Machine-learning estimates, not calculations

magnesia (MgO), complex formed by chromium in an interstitial position and a vacant magnesium site by estimated HSE06 (remark: shallow levels aren't counted) → transition level above valence band (-1/-2) 6.26 eV
β-silicon nitride, complex formed by manganese in an interstitial position and a vacant silicon site by ML-estimated HSE06 (remark: shallow levels aren't counted) → transition level above valence band (+1/0) 1.01 eV
baddeleyite-type hafnium dioxide, complex formed by cobalt in an interstitial position and a substitutional indium impurity at the hafnium site by ML-predicted HSE06 (remark: shallow levels aren't counted) → transition level above valence band (+2/+1) 1.62 eV
zircon-type ZrSiO4, complex formed by potassium in an interstitial position and chromium in an interstitial position by surrogate HSE06 (remark: shallow levels aren't counted) → transition level above valence band (0/-1) 5.6 eV